ML-r²SCAN on a learned potential's paths gives migration of the Se vacancy in palladium titanium selenide (PdTiSe2) (#14) (path: the easiest) a migration energy ΔEm of 1.2 eV.
ML-HSE06 on a learned potential's paths predicts that migration of the Se vacancy in Bi4ScLa3Se3O9 (#2) (ion charge: -2, path: the easiest) has a migration energy ΔEm of 1.3 eV.
ML-r²SCAN on a learned potential's paths gives O migration by the vacancy mechanism in La3YO6 (Cm) (charge: 2, path: the easiest) a migration energy ΔEm of 0.6 eV.
ML-HSE06 on a learned potential's paths gives Cl_i diffusion in neodymium(III) perchlorate (#176) (ion charge: 2, path: the easiest) a migration energy ΔEm of 0.8 eV.
ML-HSE06 on a learned potential's paths gives Ti_i diffusion in Ir2TiZrBa6O14 (#5) (ion charge: 3, path: the easiest) a migration energy ΔEm of 1.7 eV.
ML-r²SCAN on a learned potential's paths predicts that S_i diffusion in potassium thallium sulfide (KTlS) (#62) (path: the easiest) has a migration energy ΔEm of 0.6 eV.
ML-r²SCAN on a learned potential's paths predicts that Pu migration by the interstitial mechanism in Ba3PuV2PbO20 (R-3) (charge: 2, path: the easiest) has a migration energy ΔEm of 1.5 eV.
ML-r²SCAN on a learned potential's paths gives Np_i diffusion in lithium copper neptunium sulfide (LiCuNpS3) (#63) (ion charge: 2, path: the easiest) a migration energy ΔEm of 1.4 eV.
ML-r²SCAN on a learned potential's paths gives migration of the Pt vacancy in VPtGa intermetallic (#11) (path: the easiest) a migration energy ΔEm of 1.6 eV.
ML-r²SCAN on a learned potential's paths predicts that migration of the Ca vacancy in calcium tantalum carbide (Ca2Ta5C6) (#166) (path: the easiest) has a migration energy ΔEm of 1.4 eV.
ML-r²SCAN+rVV10 on a learned potential's paths predicts that migration of the Ca vacancy in calcium vanadium gold fluoride (CaVAuF12) (#57) (ion charge: 2, path: the easiest) has a migration energy ΔEm of 1.6 eV.
ML-HSE06 on a learned potential's paths predicts that migration of the La vacancy in lanthanum bismuth oxide (LaBiO3) (#62) (ion charge: 3, path: the easiest) has a migration energy ΔEm of 2.3 eV.
ML-r²SCAN on a learned potential's paths gives migration of the Zn vacancy in LaZn5 intermetallic (#191) (path: the easiest) a migration energy ΔEm of 0.4 eV.
ML-r²SCAN on a learned potential's paths gives migration of the Sr vacancy in SrRhSn4 intermetallic (#51) (path: the easiest) a migration energy ΔEm of 1.8 eV.
ML-r²SCAN on a learned potential's paths gives migration of the In vacancy in indium niobium silicide (InNb2Si2) (#139) (path: the easiest) a migration energy ΔEm of 0.7 eV.
ML-r²SCAN on a learned potential's paths gives migration of the Ge vacancy in molybdenum digermanide (#139) (path: the easiest) a migration energy ΔEm of 0.5 eV.
ML-r²SCAN on a learned potential's paths predicts that C_i diffusion in zirconium monocarbide (#225) (path: the easiest) has a migration energy ΔEm of 0.6 eV.
ML-r²SCAN on a learned potential's paths predicts that migration of the Zr vacancy in zirconium ruthenium phosphide (#189) (path: the easiest) has a migration energy ΔEm of 3.2 eV.
ML-r²SCAN on a learned potential's paths predicts that C_i diffusion in tungsten carbide (WC2) (#194) (path: the easiest) has a migration energy ΔEm of 0.8 eV.
ML-r²SCAN on a learned potential's paths predicts that Cu migration by the vacancy mechanism in YCu2ScTe4 (P2/m) (charge: 1, path: the easiest) has a migration energy ΔEm of 0.9 eV.
ML-HSE06 on a learned potential's paths predicts that P_i diffusion in indium aluminum phosphide (InAl26P27) (#216) (path: the easiest) has a migration energy ΔEm of 1.2 eV.
ML-r²SCAN+U on a learned potential's paths gives N migration by the interstitial mechanism in C5H6N2OS (P21/c) (charge: 2, path: the easiest) a migration energy ΔEm of 0.7 eV.
ML-r²SCAN on a learned potential's paths gives Ga_i diffusion in gallium(III) phosphide (#216) (ion charge: 3, path: the easiest) a migration energy ΔEm of 0.9 eV.
ML-r²SCAN on a learned potential's paths predicts that migration of the Ru vacancy in La4Ti6NbSiRu6 (#194) (path: the easiest) has a migration energy ΔEm of 2.1 eV.
ML-HSE06 on a learned potential's paths predicts that migration of the Se vacancy in indium gallium selenide (InGa3Se5) (#24) (ion charge: 2, path: the easiest) has a migration energy ΔEm of 1.0 eV.
ML-r²SCAN on a learned potential's paths gives Sn migration by the interstitial mechanism in ZrSn (Cmcm) (path: the easiest) a migration energy ΔEm of 0.5 eV.
ML-r²SCAN on a learned potential's paths predicts that Sn migration by the vacancy mechanism in Ag6Zn6Sn (Immm) (path: the easiest) has a migration energy ΔEm of 1.3 eV.
ML-HSE06 on a learned potential's paths gives Al_i diffusion in AlSbTe3 (#62) (ion charge: 3, path: the easiest) a migration energy ΔEm of 0.5 eV.
ML-HSE06 on a learned potential's paths gives migration of the Lu vacancy in lutetium hafnate (#12) (ion charge: 3, path: the easiest) a migration energy ΔEm of 1.6 eV.
ML-r²SCAN+rVV10 on a learned potential's paths gives migration of the Cd vacancy in Cd4TeSe3 (#215) (ion charge: 2, path: the easiest) a migration energy ΔEm of 0.8 eV.
ML-r²SCAN on a learned potential's paths gives migration of the K vacancy in potassium strontium niobium oxide (KSrNb3O9) (#188) (ion charge: 1, path: the easiest) a migration energy ΔEm of 1.3 eV.
ML-HSE06 on a learned potential's paths gives Mg migration by the vacancy mechanism in MgO (Fm-3m) (charge: 2, path: the easiest) a migration energy ΔEm of 2.1 eV.